ML-r2SCAN meta-GGA gives MgPd5 (C2/m) a bulk modulus K of 157 GPa.